Estimates, from a fitted model

Table. ML-estimated static relative permittivity.
Ba$_{2}$MnGe$_{2}$O$_{7}$: 10
Zn$_{0.96}$Mn$_{0.04}$O: 9
K2CuO2: 7.8
Cu$_{10}$Mo$_{7}$O$_{31}$: 9
Cs$_{0.94}$Tl$_{0.06}$Br: 7.0
YBi$_{1.98}$Se$_{0.02}$ClO$_{4}$: 22
SrCoNO: 13
Rb$_{0.08}$Tl$_{1.92}$O$_{3}$ (R$\bar{3}$c, no. 167): 20
Lu$_{2}$Cr$_{2}$FePO$_{10}$: 13
Fe$_{8}$O$_{13}$Sr: 22
Ba2Hf(SiO4)2: 12
Sr$_{4}$NdB$_{3}$O$_{10}$: 11
Li$_{4}$CaTiAs$_{2}$O$_{10}$: 11
PbTe$_{0.2}$Hf$_{0.8}$O$_{3}$: 67
Sr2TeO: 12
Ba$_{0.6}$Sr$_{0.4}$GeO$_{3}$: 11
CuTiNb2O8: 32
ErTiNbO$_{6}$: 26
Ca0.3Sr0.7Cu3Ti4O12: 120
Zn$_{2}$CoGe$_{2}$O$_{7}$: 9
Ta$_{2}$FePb$_{3}$O$_{9}$: 66
AgTa0.3Nb0.7O3: 310
NaAgWO4: 9
CsH$_{3}$C$_{4}$S$_{4}$Cl$_{4}$ (P$\bar{1}$, no. 2): 5.4